Properties predicted by machine learning

With ML-r2SCAN, we obtain for a (0 0 1)-oriented surface of Ba-Al compound BaAl₃ (space group I4/mmm) a surface energy per unit area of 0.67 J/m². With ML-r2SCAN, we obtain for a (1 2 1)-oriented surface of Li₆Cd₅SnSb₄ (lithium cadmium tin antimonide) (space group I4̄) a surface energy per unit area of 0.46 J/m².